Estimates for ideal, clean interfaces

* WC (10-10) on CuNbO3 (110): ML-predicted r2SCAN+rVV10 (remark: this method failed a lab check: work of separation) work of separation per unit area 1.57 J m⁻²
* Ni3Si (110) on K2Te (110): ML-predicted r2SCAN+rVV10 (remark: this method failed a lab check: work of separation) work of separation per unit area 1.17 J m⁻²
* NbFeSb (110) on ZnTiO3 (10-14): ML-predicted r2SCAN+rVV10 work of separation per unit area 1.52 J m⁻²
* A15 W (100) on rock-salt NbN (100): ML-predicted r2SCAN+rVV10 work of separation per unit area 3.64 J m⁻²